compound	space group	method	bulk modulus [GPa]
high-temperature clinopyroxene LiCrSi$_{2}$O$_{6}$	-	ML-r2SCAN+U	131
Zr$_{36}$Ge$_{24}$B$_{2}$Au$_{7}$N	R3m, #160	ML-r2SCAN	135